All results below come from a machine-learned surrogate that estimates what the named method would give; none is a calculation or measurement. Some random noise has been added.

ML-predicted r²SCAN predicts the interfacial dopant segregation energy for Bi at a site normally held by Si at the interface between Ti and SiGe(110) (remark: an idealized interface) to be -1.7 eV.
ML-predicted r²SCAN predicts the interfacial dopant segregation energy for Bi on the Si sublattice at the plane of contact between La and Si(110) (remark: an idealized interface) to be -1.6 eV.
For B on the Si sublattice at the junction of V3Sn and Si(110) (remark: an idealized interface), the energy of segregation (dopant at the optimal interface site minus dopant in the semiconductor) at the ML-predicted r²SCAN level of theory is -1.4 eV.
System: Sn at a site normally held by Si in the interfacial region of Ta5Si3/Si(111) (remark: an idealized interface); functional: ML-predicted r²SCAN; dopant segregation energy (positive if the dopant prefers the semiconductor interior to every interface site): about -0.3 eV.
